Task: estimate the ML model of a dielectric-dependent hybrid + spin-orbit coupling result for the interface of β-Ga<sub>0.75</sub>Al<sub>1.25</sub>O<sub>3</sub> with β-Al<sub>1.25</sub>In<sub>0.25</sub>Ga<sub>0.5</sub>O<sub>3</sub>, coherently strained to (010)-oriented β-Al<sub>1.25</sub>Ga<sub>0.75</sub>O<sub>3</sub> (remark: this method failed a lab check).
Answer: valence band lineup (first layer measured from the second layer) 0.06 eV

Task: estimate the ML model of a dielectric-dependent hybrid + spin-orbit coupling result for the interface of YScO<sub>3</sub> with NaNbO<sub>3</sub>, coherently strained to (001)-oriented SrTiO<sub>3</sub> (remark: this method failed a lab check).
Answer: valence band lineup (first layer measured from the second layer) 0.06 eV